Surrogate-model predictions

When interstitial Na next to interstitial Na in wurtzite AlN is calculated with surrogate HSE06, the binding energy with the Fermi level at the conduction band's bottom is 1.22 eV.
When a F atom at an interstitial site beside an In atom occupying a C site in 4H-SiC (P63mc) is calculated with ML-estimated HSE06, the fixed-charge binding energy (q = +2) is 1.43 eV.